Properties predicted by machine learning (not calculations).

1. Ge2O7Sm2 [C2/m, monoclinic]: ML-DFT-r2SCAN formation enthalpy -2.79 eV per atom
2. CaMnO6Rh2 [R-3, rhombohedral], at 300 K: ML-r2SCAN+U κL (isotopically pure) 17.0 W/mK
3. LaRh(010) contact to CaIn2P2(10-10), fit 2: ML-r2SCAN+rVV10 with HSE06 band edges (remark: this method failed a lab check) Ec − EF at the interface 1.16 eV
4. Hf2In6Ir7Ti6Zn2 [Amm2, orthorhombic]: ML-DFT-r2SCAN predicted electronic band gap 0.00 eV
5. InPS4(100) on top of Al4C3(0001): ML-r2SCAN+rVV10 with HSE06 band edges valence band offset ΔEv (positive if lower in Al4C3) -2.28 eV
6. Cl4N3O3S4V2 [Pm, monoclinic]: ML-r2SCAN+rVV10 electron effective mass 14.0 mₑ
7. CsKCa2O3 [P-1]: ML-DFT-r2SCAN Tr(κL)/3 of the isotopically pure material at 300 K (BTE, r2SCAN functional) 1.72 W/mK
8. BPd [P63/mmc, hexagonal], (10-10)-oriented surface: ML-RPBE energy of oxygen adsorption with the revised Perdew–Burke–Ernzerhof (RPBE) functional -0.64 eV
9. Li(110) on a rutile-type TiO2(110) substrate: ML-r2SCAN+rVV10 (remark: this method failed a lab check) interface separation energy 2.53 J m-2
10. GaSb/GaSb on GaSb(001): ML-HSE06 + spin-orbit coupling (remark: this method failed a lab check) valence band offset ΔEv (positive if lower in the second layer) 0.00 eV
11. amorphous SiO2/HfO2 interface with 3.6×10¹⁴ cations per cm² (50% Be, 50% Lu) added as an oxide layer: ML-DFT-r2SCAN (remark: a learned potential made the glass; this method failed a lab check; the HfO2 is largely crystalline) gate threshold voltage shift -0.130 V
12. 1L-ZrSe2 on a Cu(110) electrode: ML-r2SCAN+rVV10 ideal work of separation (unrelaxed) 1.13 J m-2